Estimates for ideal, clean interfaces

- rhombohedral RbPrSe2 (10-14) with a hexagonal BeO (10-10) overlayer: ML-predicted r2SCAN+rVV10 work of separation 0.8 J/m²
- L10 MnPt (101) with a monoclinic Sr2Ru3O10 (100) overlayer: ML-predicted r2SCAN+rVV10 work of separation 2.2 J/m²
- CsCl-type PrHg (110) with an orthorhombic Ru5Si3 (110) overlayer: ML-predicted r2SCAN+rVV10 work of separation 3.4 J/m²
- rhombohedral Ti5Al2C3 (0001) with a MAX-phase Ti2AlN (0001) overlayer: ML-predicted r2SCAN+rVV10 work of separation 4.8 J/m²
- hexagonal TaS2 (0001) with an antifluorite Rh2P (111) overlayer: ML-predicted r2SCAN+rVV10 work of separation 1.4 J/m²
- cubic ZrIr3 (100) with a L12 ThRh3 (100) overlayer: ML-predicted r2SCAN+rVV10 work of separation 6.3 J/m²
- Fm-3m YH2(111) on Pmn21 Ag3PS4(010): ML-predicted r2SCAN+rVV10 (remark: this method failed a lab check: work of separation) work of separation 1.7 J/m²
- P-6m2 TaN(10-11) on P63/mmc Hf3Al3C5(0001): ML-predicted r2SCAN+rVV10 work of separation 3.3 J/m²
- orthorhombic TlI (010) with a fcc Cu (111) overlayer: ML-predicted r2SCAN+rVV10 (remark: this method failed a lab check: work of separation) work of separation 0.8 J/m²
- Sr(001) on HfN(001) (rock salt structure): ML-predicted r2SCAN+rVV10 (remark: this method has passed no lab check, and failed one on pairs that react) work of separation 1 J/m²
- 1:2 ordered perovskite Ba3MgNb2O9 (01-11) with a P-AuBr (001) overlayer: ML-predicted r2SCAN+rVV10 work of separation 0.5 J/m²
- hexagonal Li3P (0001) with a bcc V (110) overlayer: ML-predicted r2SCAN+rVV10 (remark: this method failed a lab check: work of separation) work of separation 1.4 J/m²
- marcasite-type NiSb2 (101) with a cubic TiRu (100) overlayer: ML-predicted r2SCAN+rVV10 work of separation 2.8 J/m²
- orthorhombic ScGe (111) with a hexagonal Mg (10-10) overlayer: ML-predicted r2SCAN+rVV10 work of separation 1.4 J/m²
- orthorhombic AgCu2PS4 (110) with a tetragonal YSi2 (103) overlayer: ML-predicted r2SCAN+rVV10 (remark: this method failed a lab check: work of separation) work of separation 0.8 J/m²
- hexagonal Re (0001) with an α-Ti3AlC2 (0001) overlayer: ML-predicted r2SCAN+rVV10 work of separation 5.2 J/m²
- orthorhombic GeF2 (011) with a cubic CdTe (110) overlayer: ML-predicted r2SCAN+rVV10 work of separation 0.2 J/m²
- cubic TbHg (111) with a hexagonal SrPd5 (0001) overlayer: ML-predicted r2SCAN+rVV10 work of separation 4 J/m²
- Fm-3m NdTe(100) on P213 CoSi(111): ML-predicted r2SCAN+rVV10 work of separation 2.3 J/m²
- tetragonal HfH2 (101) with a bcc Mo (110) overlayer: ML-predicted r2SCAN+rVV10 work of separation 3.6 J/m²
- P4/mbm Nb3B2(100) on C2/m NbAs2(001): ML-predicted r2SCAN+rVV10 work of separation 3.8 J/m²
- R-3m PtTe(0001) on P-31m Li2ZrF6(10-10): ML-predicted r2SCAN+rVV10 (remark: this method failed a lab check: work of separation) work of separation 0.2 J/m²
- AgMg (110) on top of rock salt-type MgO (001): ML-predicted r2SCAN+rVV10 (remark: this method failed a lab check: a work of adhesion's change between two substrates) work of separation 0.5 J/m²
- tetragonal Ti5Te4 (100) with a tetragonal TaO2 (101) overlayer: ML-predicted r2SCAN+rVV10 work of separation 0.8 J/m²